Estimates, from a fitted model

Columns: ML-estimated unit-cell parameter c [nm]; ML-estimated thermal conductivity κ [W/mK]
SmScTeO6 (P-3): 0.66 4.00
Sr2Li8Ge (R-3m): 1.66 13.7
K2MnSi3O9 (P63/m): 0.91 2.95
CaSnHPt (P4/nmm): 0.89 21.3
Sr3LaRhO6 (R-3c): 1.22 1.48
ZnH2CO4 (P31): 0.73 1.60
CaFe0.99Co0.01Ge (P4/nmm): 0.70 3.37
Sc2InGe2 (P4/mbm): 0.405 15.0
InRhTeO6 (P-31c): 0.75 7.8
SrBeAg4O4 (I41/acd): 0.97 0.98
Ca6Y2Ti4O17 (P63/mmc): 1.35 2.23
CoH9C3 (P42/n): 0.57 3.24
Ba3Tm2O5H2 (I4/mmm): 1.85 1.87
YSBr (R-3m): 2.23 3.02
Nd2Ni2Si (P4/mbm): 0.427 9.7
Nb5Pt4O4 (I4/m): 0.56 9.8
TiFe3P5O19 (P63): 1.06 4.20
PrW2Ge2 (I4/mmm): 0.99 10.6
Cs2CuF4 (I41/acd): 1.31 1.02
LaCrIrSe6 (P-31c): 0.83 1.67
K2MnCoF6 (R-3m): 1.24 2.47
Ti(RhGe)6 (P6/mmm): 0.59 9.0
Rb2Nb6PbCl18 (R-3): 2.09 1.29
SmSrAsO (P4/nmm): 1.47 2.66
Pr3SnSe2N3 (R-3): 1.25 2.87
Tb2Ga (I4/mcm): 0.66 4.23
Ni3AsSe4F (P63mc): 0.94 1.80
Nd2Zn2SeO7 (P-421m): 0.67 1.42
MgInB4 (P6/mmm): 0.58 81
Hf0.21Zr0.79 (P63/mmc): 0.62 18.8
GdH18C3Se3O18F9 (P63/m): 0.91 1.13
Sc0.3Nb0.7Fe2 (P63/mmc): 0.87 9.7